Task: estimate the ML-r2SCAN result for orthorhombic Cu2PtLa (Pmmm, #47).
Answer: plasma energy ħω_p 4.62 eV

Q: What does ML-r2SCAN+rVV10 give for Ca2PtSc (P4/mmm)?
A: The plasma energy ħω_p is 3.27 eV.